# Machine-learning estimates

Ta₅Si₃ contact on F-terminated diamond(110)
functional: ML-r²SCAN with HSE06 band edges
remark: this method failed a lab check
n-SBH: 1.02 eV

TiOs on InGaAs2(110)
functional: ML-r²SCAN with HSE06 band edges
remark: this method failed a lab check
n-SBH: -0.24 eV

ScPt contact on AlSb(001)
functional: ML-r²SCAN with HSE06 band edges
remark: this method failed a lab check
n-SBH: 0.80 eV

TaRh₃ contact on β-Ga₂O₃(100)
functional: ML-r²SCAN with HSE06 band edges
remark: this method failed a lab check
n-SBH: 0.60 eV

Ti2Ga3 on InP(110)
functional: ML-r²SCAN with HSE06 band edges
remark: this method failed a lab check
n-SBH: 0.25 eV

NbS contact on InGaP₂(001)
functional: ML-r²SCAN with HSE06 band edges
remark: this method failed a lab check
n-SBH: 0.81 eV

TiPt₈ contact on InAlAs₂(110)
functional: ML-r²SCAN with HSE06 band edges
remark: this method failed a lab check
n-SBH: 0.55 eV

La₃Sn₇ contact on InGaP₂(001)
functional: ML-r²SCAN with HSE06 band edges
remark: this method failed a lab check
n-SBH: 0.63 eV

LaZn₄ contact on diamond(001)
functional: ML-r²SCAN with HSE06 band edges
remark: this method failed a lab check
n-SBH: 4.37 eV

RuAl contact on InAlAs₂(001)
functional: ML-r²SCAN with HSE06 band edges
remark: this method failed a lab check
n-SBH: 0.65 eV

CuS₂ contact on 6H-SiC(0001̄)
functional: ML-r²SCAN with HSE06 band edges
remark: this method failed a lab check
n-SBH: 1.11 eV

Ta₃Sb contact on AlSb(110)
functional: ML-r²SCAN with HSE06 band edges
remark: this method failed a lab check
n-SBH: 0.99 eV